Compound, Symmetry, Case, Functional, Remark, (+/0) defect level above the top of the valence band [eV]
monoclinic Mg5O6Zn, C2/m, substitutional vanadium on the zinc site, ML-r2SCAN with HSE06 band edges, further charges may be stable, 3.69
Sb2Te3, C2/m, Br on Te's site, ML-hybrid DFT (HSE06), further charges may be stable, 0.51
Be2SnSiAs4, I-4, Au on As's site, ML-r2SCAN with HSE06 band edges, further charges may be stable, 0.15
Pb3GeO5, P21, Bi on Pb's site, ML-r2SCAN with HSE06 band edges, further charges may be stable, 3.01
In6S7, P21/m, Br on S's site, ML-hybrid DFT (HSE06), further charges may be stable, 0.72
orthorhombic AsO5Sb, P2_12_12_1, substitutional platinum on the antimony site, ML-r2SCAN with HSE06 band edges, further charges may be stable, 1.11
orthorhombic Al4As4Ca7S5Se, Pna2_1, arsenic monovacancy, ML-hybrid DFT (HSE06), further charges may be stable, 1.29
Be2GeSiP4, I-4, Sb on Ge's site, ML-r2SCAN with HSE06 band edges, further charges may be stable, 1.50
orthorhombic AlAs3Si, Pnma, substitutional tellurium on the arsenic site, ML-hybrid DFT (HSE06), further charges may be stable, 0.58
rhombohedral ordered Cd0.8Zn0.2Te, R3m, substitutional cerium on the cadmium site, ML-r2SCAN+rVV10 with HSE06 band edges, further charges may be stable, 1.56
orthorhombic Ag2BeSe4Si, Pmn2_1, substitutional strontium on the silver site, ML-hybrid DFT (HSE06), further charges may be stable, 1.96
tetragonal zinc tin phosphide, I-42d, substitutional gallium on the tin site, ML-r2SCAN with HSE06 band edges, further charges may be stable, 0.01
trigonal ordered BiI0.25Cl0.75O3, P-31m, substitutional carbon on the oxygen site, ML-r2SCAN with HSE06 band edges, further charges may be stable, 1.56
tetragonal ordered Hg0.75Cd0.25S, I-42m, substitutional arsenic on the sulfur site, ML-hybrid DFT (HSE06), further charges may be stable, 0.47
orthorhombic Ag2MnSe4Si, Pmn2_1, silicon-on-manganese antisite, ML-hybrid DFT (HSE06), further charges may be stable, 0.78
monoclinic O6PtSi2, C2/c, substitutional iron on the silicon site, ML-r2SCAN with HSE06 band edges, further charges may be stable, 0.66
tetragonal lutetium tantalate, I4_1/a, substitutional iron on the tantalum site, ML-hybrid DFT (HSE06), further charges may be stable, 0.68
epsilon-gallium selenide, -, substitutional fluorine on the selenium site, ML-r2SCAN+rVV10 with HSE06 band edges, further charges may be stable, 0.73
rhombohedral sodium niobate, R3c, substitutional fluorine on the oxygen site, ML-r2SCAN with HSE06 band edges, further charges may be stable, 4.03
orthorhombic barium zincate, Cmcm, oxygen monovacancy, ML-r2SCAN with HSE06 band edges, further charges may be stable, 2.36
Cu2ZnSiSe4, Pmn21, Tm on Zn's site, ML-r2SCAN with HSE06 band edges, further charges may be stable; 4f levels left out, 1.62
cubic HfO8Sr6, Fm-3m, substitutional fluorine on the oxygen site, ML-r2SCAN with HSE06 band edges, further charges may be stable, 5.11
Ag2PO3F, C2/c, Cl on O's site, ML-r2SCAN with HSE06 band edges, further charges may be stable, 2.08
rhombohedral copper indium oxide, R-3m, substitutional magnesium on the copper site, ML-r2SCAN with HSE06 band edges, further charges may be stable, 1.62